Machine-learning estimates for known or invented materials (not first-principles results).

(10-11)-oriented trigonal AlSi3Zr4 surface (P-3) | ML-r2SCAN | Ead of Cl using r²SCAN: -2.59 eV
(210)-oriented orthorhombic HoNiPd surface (Pnma) | ML-r2SCAN | work function: 3.64 eV
(013)-oriented monoclinic Bi2O5Te surface (P21/m) | ML-r²SCAN+rVV10 | ionization energy: 5.39 eV
monoclinic niobia (Nb2O5) (C2/c), Zn_i center | an ML model of the study of a defect (r²SCAN, against HSE06's band edges, with one trapped carrier's self-interaction removed) (remark: further charges may be stable) | defect formation energy E_f (EF at midgap, most favorable chemical potentials): -1.80 eV